Surrogate-model predictions for possibly hypothetical materials (not calculations)

ML-r2SCAN meta-GGA predicts that Zr3Ag (Immm) has a plasmonic FOM (−Re ε/Im ε) at 633 nm of 0.27.
ML-r2SCAN meta-GGA gives Cu5GaN2 (Immm) a 12 component of the elastic stiffness tensor in Voigt notation of 88 GPa.